Q: What does ML-r²SCAN give for tetragonal zirconium palladium carbide ZrPd6C [P4/mmm]?
A: The Drude plasma frequency is 2.59 eV.

Q: What does ML-HSE06 give for a Co substitutional on Zn (Co_Zn) in wurtzite-kesterite Cu2ZnSiS4 (remark: further charges may be stable)?
A: The acceptor ionization energy (-/0) is 2.10 eV.

Q: What does ML-DD-RSH-CAM with spin-orbit coupling give for monoclinic Rb2TeS4 [C2/m]?
A: The estimated band gap Eg is 2.79 eV.

Task: estimate the ML model of a learned potential result for amorphous Sb23As15Si16Se46.
Answer: specific mass 4.29 g/cm3

Q: What does ML-r²SCAN give for the (110) surface of HfTcRhSn [F-43m]?
A: The γ_surf is 2.09 J m-2.

Q: What does ML-r²SCAN give for orthorhombic Ca3GeO4 [Pmm2] (remark: without LO-TO splitting)?
A: The top zone-centre optical mode is 543 cm⁻¹.

Q: What does ML-r²SCAN give for a solid solution of bismuth in copper at a temperature of 450 K?
A: The free energy of solute segregation to grain boundaries is -1.05 eV.

Q: What does ML-RPBE give for the (010) surface plane of monoclinic Zn2SnGeN4 [Pc]?
A: The N adsorption energy (RPBE) is 2.05 eV.

Task: estimate the ML-r²SCAN result for Ba4Bi6O13 [Amm2].
Answer: mh* 1.52 m0

Q: What does ML-r²SCAN give for ScSe on O-terminated diamond(001)?
A: The interfacial energy per unit area (γ_int) is -5.38 J m-2.

Task: estimate the ML-r²SCAN result for monoclinic zirconium copper phosphide Zr2Cu2P3 [C2/m].
Answer: estimated band gap Eg 0.00 eV

Task: estimate the ML-r²SCAN+rVV10 result for Al0.49Ta0.35Hf0.16O1.93 glass (remark: a learned potential made the glass).
Answer: formation energy relative to the pure elements -3.22 eV per atom

Q: What does ML-r²SCAN+rVV10 give for amorphous Hf56Sr34Co10 oxide (remark: a learned potential made the glass)?
A: The formation energy relative to the pure elements is -3.47 eV per atom.

Q: What does ML-r²SCAN+rVV10 give for monoclinic Rb6Mg5I6F10 [C2/m] (remark: without LO-TO splitting)?
A: The top zone-centre optical mode is 501 cm⁻¹.

Q: What does ML-r²SCAN give for Sc3Pt [Pnma]?
A: The enthalpy of formation is -0.76 eV per atom.

Task: estimate the ML-r²SCAN result for Cs3YO4 [P-1].
Answer: compression modulus 31.7 GPa

Q: What does ML-r²SCAN+rVV10 with HSE06 band edges give for the CoSi2(110)–single-layer SnS interface (remark: this method failed a lab check)?
A: The n-type Schottky barrier height is 1.10 eV.

Task: estimate the ML-r²SCAN result for the aluminum–nickel anti-site defect pair in cubic Sr3Ni4Al4 intermetallic [I-43m] (charge: 0).
Answer: energy cost of swapping two nearby atoms 1.24 eV

Q: What does ML-HSE06 give for the (100) surface plane of cubic magnesium sulfide MgS [F-43m] (from the bulk band edges)?
A: The ionization potential is 6.71 eV.

Task: estimate the ML-r²SCAN result for SrInO(FeO3) [Pnma].
Answer: ε(0) 17.0

Q: What does ML-r²SCAN give for Tb3TaO7 [C2221]?
A: The average electron effective mass is 1.58 m0.

Task: estimate the ML-r²SCAN+rVV10 result for monoclinic barium calcium vanadium sulfide BaCaVS4 [P2/m].
Answer: mh* 2.91 m0

Q: What does ML-r²SCAN give for triclinic PbBiO(PO4) [P-1]?
A: The average electron effective mass is 0.88 m0.

Q: What does ML-r²SCAN with HSE06 band edges give for a Se substitutional on F (Se_F) in rhombohedral KAsF6 [R-3m] (in the growth environment that most promotes this defect) (remark: further charges may be stable)?
A: The formation energy ΔEf with the Fermi level at the center of the bandgap is 2.21 eV.